{"formula": "non-crystalline Hf-Al-Zr-La-O-N (cation ratio Hf:Al:Zr:La = 51:29:15:5, N/(N+O) = 0.4)", "xc": "ML-r²SCAN+rVV10", "remark": "a learned potential made the glass", "gravimetric density [g/cm³]": 7.46}
{"formula": "HfMnO4", "sg": "C2/m", "xc": "ML-r²SCAN+U, with HSE06's ε∞", "total (electronic + ionic) dielectric constant": 15.9}
{"formula": "BaGaSbO5", "sg": "P-1", "xc": "ML-r²SCAN", "conduction-band effective mass [m0]": 0.38}
{"formula": "BeZnGe2As4", "sg": "I-4", "xc": "ML-evGW0", "estimated band gap [eV]": 1.45}
{"formula": "Ba4Al7BiO16", "sg": "I4/mmm", "case": "(112) surface", "xc": "ML-r²SCAN", "E_vac − E_VBM [eV]": 4.41}
{"formula": "non-crystalline Co–Cr–B–H (21 at.% Co, 14 at.% Cr, 22 at.% B and 43 at.% H, 1.651 g/cm3)", "xc": "ML-r²SCAN+rVV10", "remark": "a learned potential made the glass", "Young's modulus [GPa]": 104}
{"formula": "Cs2Pu4O9", "sg": "I-42d", "xc": "ML-r²SCAN", "effective mass (holes) [m0]": 10.6}
{"formula": "Ca(PCN)2·2H2O", "sg": "Pnma", "xc": "ML-r²SCAN+rVV10", "remark": "without LO-TO splitting", "top zone-centre optical mode [cm^-1]": 3421}